Cr2Ge5Te2O22 (P2_12_12_1, No. 19)
functional: ML-r²SCAN+rVV10
formation enthalpy: -1.57 eV per atom